Surrogate-model predictions

## monoclinic HfO2, nearest-neighbor pair of a Fe_i interstitial and a N_O substitution
surrogate HSE06 results
defect-pair binding energy for N_O(-1) + Fe_i(0) → N_O–Fe_i(-1): 0.25 eV

## wurtzite GaN, Li atom at an interstitial site beside S on the N site
ML-predicted HSE06 results
charge-neutral pair binding energy: -0.42 eV

## α-Al2O3, lithium substituting for aluminum next to substitutional silicon on the aluminum sublattice
surrogate HSE06 results
binding energy (attraction positive) for Li_Al(+1) + Si_Al(+1) → Li_Al–Si_Al(+2): 0.09 eV